Estimates for ideal, clean interfaces

orthorhombic Hf3AlN (010)/ilmenite-type CaSnO3 (10-14)
functional: ML-estimated r2SCAN+rVV10
remark: this method failed a lab check: work of separation
work of interfacial separation: 3.34 J m-2

Hf (0001)–TiAl-ended Ti3AlC (111) (antiperovskite type) interface
functional: ML-estimated r2SCAN+rVV10
remark: this method has passed no lab check, and failed one on pairs that react
work of separation (WoS): 3.88 J m-2

Fd-3m Ge(100) on I-4 ZnGa2Se4(001)
functional: ML-estimated r2SCAN+rVV10
work of interfacial separation: 1.55 J m-2

orthorhombic NiSi (001)/orthorhombic SrCaGe (001)
functional: ML-estimated r2SCAN+rVV10
remark: this method failed a lab check: work of separation
work of interfacial separation: 1.91 J m-2

TiAl(101) on PtCoO2(11−20) (delafossite structure)
functional: ML-estimated r2SCAN+rVV10
remark: this method has passed no lab check, and failed one on pairs that react
work of separation (WoS): 4.02 J m-2

Fd-3m YIr2(111) on P-6m2 GaSe(0001)
functional: ML-estimated r2SCAN+rVV10
remark: this method failed a lab check: work of separation
work of interfacial separation: 1.47 J m-2

hexagonal LaCu2 (10-10)/rhombohedral Ca2PI (0001)
functional: ML-estimated r2SCAN+rVV10
remark: this method failed a lab check: work of separation
work of interfacial separation: 0.67 J m-2

tetragonal V8N (100)/tetragonal WSi2 (001)
functional: ML-estimated r2SCAN+rVV10
work of interfacial separation: 4.91 J m-2

tetragonal GeO2 (101)/tetragonal MgF2 (101)
functional: ML-estimated r2SCAN+rVV10
work of interfacial separation: 1.89 J m-2

cubic HfC (100)/orthorhombic Cs2S3 (110)
functional: ML-estimated r2SCAN+rVV10
remark: this method failed a lab check: work of separation
work of interfacial separation: 0.43 J m-2

hexagonal VB2 (10-12)/tetragonal MgSiAs2 (001)
functional: ML-estimated r2SCAN+rVV10
remark: this method failed a lab check: work of separation
work of interfacial separation: 2.94 J m-2

α-Li3N (11-20)/ε-GaSe (0001)
functional: ML-estimated r2SCAN+rVV10
work of interfacial separation: 0.62 J m-2

I4/mcm Hf2Ge(101) on Pbam Ru5Si3(010)
functional: ML-estimated r2SCAN+rVV10
work of interfacial separation: 4.17 J m-2

orthorhombic PbBr2 (100)/cubic GeTe (100)
functional: ML-estimated r2SCAN+rVV10
work of interfacial separation: 0.2 J m-2

cubic TaIr3 (100)/cubic ZnSe (110)
functional: ML-estimated r2SCAN+rVV10
remark: this method failed a lab check: work of separation
work of interfacial separation: 2.18 J m-2

B2 YAg (110)/orthorhombic TlF (100)
functional: ML-estimated r2SCAN+rVV10
remark: this method failed a lab check: work of separation
work of interfacial separation: 0.79 J m-2